A fitted model's guesses for real and hypothetical materials.

ML-r2SCAN meta-GGA predicts that the Nb3Pt/SiGe (110) metal-semiconductor junction has a specific interface energy γ_i of 0.48 J m⁻².
ML-r2SCAN meta-GGA predicts that a (01-18)-oriented GaZnSbS surface (space group R3m) has a specific surface energy of 0.46 J m⁻².
ML-HSE06 hybrid DFT predicts that Co2Mg3O6 (space group R-3) has an ion-clamped dielectric constant of 4.30.
ML-r2SCAN meta-GGA predicts that a-Fe0.9P0.08Co0.02 (remark: a learned potential made the glass) has a formation energy of 0.02 eV per atom.